A fitted model's guesses for known or invented materials:

BeMgSe2 (space group I-42d, #122) / ML-HSE06 / ε_∞: 4.94
Mg2(SO4)S (space group P-1) / ML-HSE06 / ε_∞: 2.93
Hf3Al6Si2Ge4Se27 (space group P-1) / ML-r²SCAN and r²SCAN+rVV10 / ε_∞: 6.56
ZrTl4Sn2O7 (space group P-1) / ML-r2SCAN / ε_∞: 6.64
Ca(H2PO2)2 (calcium hypophosphite) (space group C2/c, #15) / ML-r²SCAN and r²SCAN+rVV10 / ε_∞: 2.51
Au2TlBr3 (space group Cmcm, #63) / ML-r²SCAN and r²SCAN+rVV10 / ε_∞: 5.29
AgYSrSe2S (space group Cmcm, #63) / ML-r²SCAN and r²SCAN+rVV10 / ε_∞: 6.47
Na2GeH2F8 (space group C2/m, #12) / ML-r2SCAN / ion-clamped dielectric constant (r²SCAN): 1.86
Na4MgP2O7F2 (space group C2/m, #12) / ML-HSE06 / ε_∞: 2.21
AgFeBaO3 (space group P2_1/m, #11) / ML-HSE06 / ε_∞: 4.55
Fe5Zn5Mg2Ba3N10 (space group C2/c, #15) / ML-HSE06 / ε_∞: 7.72
MgLiSb3Br2O5 (space group C2/m, #12) / ML-HSE06 / ε_∞: 4.33
BaBiF6 (space group P42/mcm) / ML-HSE06 / ε_∞: 2.43
NbKGe2S7 (space group C2, #5) / ML-r²SCAN and HSE06 / ε_∞: 5.51
ScK3F6 (space group Fm-3m, #225) / ML-HSE06 / ε_∞: 1.86
LiVS2 (lithium vanadium disulfide) (space group R-3m, #166) / ML-r²SCAN+U and HSE06 / ε_∞: 7.38
Sr2Zn2Ge2Se17S (space group P1) / ML-r²SCAN and r²SCAN+rVV10 / ε_∞: 7.23
Zn3Cd5Ni2S10 (space group R32) / ML-r²SCAN and r²SCAN+rVV10 / ε_∞: 6.47
CeAl2N3 (space group Cmc21) / ML-r2SCAN / ε_∞: 6.73
TiZrF6 (space group R-3m, #166) / ML-r²SCAN+U and HSE06 / ε_∞: 2.28
Sc4Ti4Ge2Bi2O21 (space group P-1, #2) / ML-HSE06 / ε_∞: 4.83
Al4Cs2SiP6 (space group P-4m2, #115) / ML-HSE06 / ε_∞: 6.59
Y2Ni2O5 (space group Cmcm) / ML-HSE06, on the structure from r²SCAN+U / ε_∞: 4.41
Rb2ZnSiS4 (space group I-4) / ML-r2SCAN / ion-clamped dielectric constant (r²SCAN): 3.88
Cd4Zn4SeS3O4 (space group R3, #146) / ML-r2SCAN / ε_∞: 5.51
Te2MoS6 (space group P-42_1c, #114) / ML-HSE06 / ε_∞: 7.57
CoAl5B6O18 (space group P2_1/c, #14) / ML-HSE06, on the structure from r²SCAN / optical dielectric constant ε_∞ calculated with HSE06: 3.27
Cd2HfGeAsP3 (space group Cc, #9) / ML-r2SCAN / ε_∞: 11.1
Gd2LuBi5O12 (space group I-43m) / ML-r2SCAN / ε_∞: 4.94
SnSc2S5 (space group C2/m, #12) / ML-r2SCAN / ion-clamped dielectric constant (r²SCAN): 6.98
AlInAg2SeS3 (space group P1, #1) / ML-r2SCAN / ion-clamped dielectric constant (r²SCAN): 5.98
YScZrO5 (space group P4mm) / ML-r²SCANh / ε_∞: 3.65